Surrogate-model predictions

Formula; Symmetry; Case; Functional; Result
zinc-blende ZnTe; -; first-neighbour pair formed by one Sb atom in place of a host Zn atom and Y at a site normally held by Zn; ML-predicted HSE06; binding energy, neutral complex from neutral partners 1.32 eV
quartz-type GeO2; -; Ti_Ge-V_O pair; ML-estimated HSE06; binding energy, neutral complex from neutral partners -0.41 eV
diamond-cubic Ge; Fd-3m; Se on Ge's site next to Te on Ge's site; surrogate HSE06; E_B (neutral) 0.42 eV
monoclinic HfO2; P21/c; single Be atom replacing Hf adjacent to an interstitial N atom; estimated HSE06; neutral-state association energy 4.81 eV
α-Al2O3; -; extra Fe atom between lattice sites with a vacant O site as its nearest neighbour; ML-predicted HSE06; stabilization energy of the pair in v_O(+2) + Fe_i(+2) → v_O–Fe_i(+4) -0.91 eV
2H-MoS2; P63/mmc; Nb on Mo's site next to Ta on Mo's site; estimated HSE06; neutral-state association energy -0.22 eV
bixbyite Sc2O3; -; V_Sc vacancy beside Mg substituting for Sc; surrogate HSE06; binding energy (positive if they attract) (Mg_Sc(-1) + v_Sc(+1) → Mg_Sc–v_Sc(0)) 0.87 eV
β-Ga2O3; -; one Zn atom in place of a host Ga atom immediately neighbouring substitutional In on the Ga site; ML-estimated HSE06; energy lowering upon pairing, In_Ga(0) + Zn_Ga(-1) → In_Ga–Zn_Ga(-1) 0.02 eV
InGaZnO4; P2/m; Ge_Ga-Cr_i pair, an ordered alloy; ML-predicted HSE06; binding energy (positive if they attract) (Ge_Ga(+1) + Cr_i(0) → Ge_Ga–Cr_i(+1)) 0.1 eV
wurtzite BeO; P63mc; N_O-F_i complex; ML-estimated HSE06; binding energy (attraction positive) for N_O(+1) + F_i(0) → N_O–F_i(+1) 2.7 eV
monoclinic ZrO2; -; Sb at a Zr site next to interstitial Cr; ML-estimated HSE06; binding energy (Fermi level at mid-gap) -0.08 eV
zinc-blende BAs; -; Ga_B-Sn_B complex; surrogate HSE06; neutral binding energy -0.13 eV
3C-SiC; F-43m; nearest-neighbour pair of F occupying one Si site and a vacancy left by a missing Si atom; ML-HSE06; complex binding energy, F_Si(+2) + v_Si(0) → F_Si–v_Si(+2) 1.85 eV
hexagonal GaN; -; extra, interstitial nitrogen atom beside arsenic substituting for gallium; estimated HSE06; binding energy (positive if they attract) (As_Ga(+2) + N_i(0) → As_Ga–N_i(+2)) 0.45 eV
rock-salt MgO; -; Te at a site normally held by O with a single B atom replacing Mg as its nearest neighbour; surrogate HSE06; energy lowering upon pairing, B_Mg(+1) + Te_O(+2) → B_Mg–Te_O(+3) 1.57 eV
zinc-blende ZnSe; -; Te on Se's site next to interstitial O; ML-HSE06; binding energy (positive if they attract) (Te_Se(0) + O_i(0) → Te_Se–O_i(0)) 0.16 eV
HfZrO4; Pc; As on Zr's site next to Mg on Zr's site, an ordered alloy; estimated HSE06; E_B (neutral) 3.22 eV
zircon, ZrSiO4; -; Mg_Zr-F_i complex; surrogate HSE06; binding energy, neutral complex from neutral partners 1.54 eV
zincite (ZnO); -; complex of Li at the Zn position and the vanadium interstitial; ML-HSE06; binding energy Eb (> 0 is attractive) for neutral defects 3.47 eV
wurtzite AlN; -; nearest-neighbor pair of a Na_i interstitial and a K_i interstitial; surrogate HSE06; binding energy of the pair in charge state 0 1.27 eV
fluorite CaF2; -; V_Ca vacancy paired with a chlorine interstitial; ML-predicted HSE06; E_B (neutral) 3.62 eV
zinc-blende GaAs; F-43m; complex of a Br_As substitution and an Y_Ga substitution; surrogate HSE06; binding energy (positive if they attract) (Fermi level at the valence band's top) 0.3 eV
β-Si3N4; -; Sn replacing a Si atom paired with substitutional Zn on the Si sublattice; ML-predicted HSE06; pair binding energy for a Fermi level at mid-gap -0.04 eV
diamond cubic Si; Fd-3m; Pd on Si's site next to interstitial C; ML-estimated HSE06; binding energy for E_F pinned at the valence band's top 1.04 eV
zinc-blende InP; F-43m; Ba replacing an In atom beside As substituting for In; ML-HSE06; E_B (neutral) 1.37 eV
HfSiO4; I41/amd; nearest-neighbor pair of substitutional niobium on the silicon sublattice and carbon on the oxygen site; estimated HSE06; energy released by the reaction C_O(+1) + Nb_Si(+1) → C_O–Nb_Si(+2) 0.63 eV
c-In2O3; -; Ca_In-Na_In pair; ML-estimated HSE06; binding energy (attraction positive) for Ca_In(0) + Na_In(0) → Ca_In–Na_In(0) 1.28 eV
bixbyite Y2O3; -; Ba replacing an Y atom next to the O vacancy; surrogate HSE06; energy released by the reaction Ba_Y(-1) + v_O(+1) → Ba_Y–v_O(0) 0.71 eV
hexagonal La2O3; P-3m1; B-on-La substitution immediately neighbouring Cl on the O sublattice; ML-estimated HSE06; association energy for B_La(0) + Cl_O(+1) → B_La–Cl_O(+1) 1.31 eV
cubic BN; -; complex of As substituting for N and a Sb_B substitution; surrogate HSE06; stabilization energy of the pair in As_N(0) + Sb_B(0) → As_N–Sb_B(0) 0.49 eV
zinc-blende GaP; -; Nb on Ga's site next to interstitial Mn; surrogate HSE06; pair binding energy at total charge +2 0.21 eV
zinc-blende ZnS; F-43m; Zr substituting for Zn paired with Ti at a site normally held by Zn at nearest-neighbour distance; surrogate HSE06; equilibrium binding energy at mid-gap -0.1 eV